Predictions of a model fitted to DFT (not first-principles results):

ML-r2SCAN run on O4 Ra1 Zn3 (P-62c), (10-12) surface finished: surface energy = 0.92 J/m2
ML-r2SCAN+rVV10 run on C₄H₆CdN₈S₂ (P2₁/c), (110) surface finished: surface energy = 0.26 J/m2